Output of a DFT surrogate for materials that may not exist (not first-principles results)

* crystalline W₃HfN₄ in contact with a-Al₂O₃: ML-DFT (r2SCAN) (remark: a learned potential made the glass) unrelaxed W_sep 1.29 J/m^2
* largely disordered Ni₃Ru in contact with a-ZrO₂: ML-DFT (r2SCAN) (remark: a learned potential made the glass) unrelaxed W_sep 1.91 J/m^2
* Mn₃Ta in contact with a-HfO₂: ML-DFT (r2SCAN) (remark: a learned potential made the glass) unrelaxed W_sep 3.14 J/m^2
* W₃Cd in contact with a-ZrO₂: ML-DFT (r2SCAN) (remark: a learned potential made the glass) unrelaxed W_sep 1.36 J/m^2
* crystalline Ru₃Zr in contact with a-HfO₂: ML-DFT (r2SCAN) (remark: a learned potential made the glass) unrelaxed W_sep 3.27 J/m^2
* TiY in contact with a-Al₂O₃: ML-DFT (r2SCAN) (remark: a learned potential made the glass) unrelaxed W_sep 3.85 J/m^2
* CoRe in contact with a-HfSiO₄: ML-DFT (r2SCAN) (remark: a learned potential made the glass) unrelaxed W_sep 1.35 J/m^2
* SrV in contact with a-SiO₂: ML-DFT (r2SCAN) (remark: a learned potential made the glass) unrelaxed W_sep 2.67 J/m^2